Estimated by a model fitted to DFT

cubic BAs [#216], complex formed by a La-for-B substitution and a Si-for-B substitution by ML-HSE06 => binding energy (positive if they attract) (La_B(0) + Si_B(+1) → La_B–Si_B(+1)) -0.04 eV